About these data: all values are estimated by a machine-learned model of the named method and are neither calculated nor measured. Some random noise has been added.

In the ML-estimated r2SCAN+rVV10 description of Pb(001)/TaN-ended ε-TaN-type TaN(11-21) with 3.8 atoms of S per square nanometre between film and substrate (remark: this method has passed no lab check, and failed one on pairs that react), the impurity-modified work of separation is 0.8 J/m^2.
Turning to tungsten carbide-type TaN(10-10) covered first with 0.25 ML of H and then with W(110) (remark: not checked against measurements), the ML-estimated r2SCAN work of separation after relaxation amounts to 1.7 J/m^2.
The predicted relaxed separation energy per unit area for Fe(110) in contact with TiN(001) across an interface containing 0.20 ML of O (remark: not checked against measurements), using ML-estimated r2SCAN, is 1.5 J/m^2.
In the ML-estimated r2SCAN+rVV10 description of the Nb(110)/Si-ended La2SiO5(010) boundary decorated with 8.9 atoms/nm² of Al (remark: this method failed a lab check: a work of adhesion's change between two substrates), the work of separation after relaxation is 1.3 J/m^2.
Next is the V(110)/LaInO3(100) interface with H at a coverage of 0.44 ML (remark: not checked against measurements), where ML-estimated r2SCAN puts the work of separation (relaxed separated slabs minus the joined interface, per unit area, with the impurity on its preferred side) at 2.4 J/m^2.
